| Crystal | Symmetry | Case | Method | Remark | Result |
|---|---|---|---|---|---|
| AlGaN2(10-10)/rhenium diboride interface | - | - | ML-r²SCAN | - | γ_int 3.19 J m⁻² |
| Im-3m Cr(111) on P-3m1 SrMg2N2(0001) | - | - | ML-r2SCAN+rVV10 with HSE06 band edges | this method failed a lab check | barrier height Φ_Bn 0.91 eV |
| In2TiO5 | Pnma | Al on Ti's site | ML-DD-RSH-CAM | further charges may be stable | (+/0) thermodynamic transition level above the valence band edge 1.73 eV |
| 4H-SiC(0001)/LaRh3 interface | - | - | ML-r2SCAN with HSE06 band edges | this method failed a lab check | barrier height Φ_Bn 1.42 eV |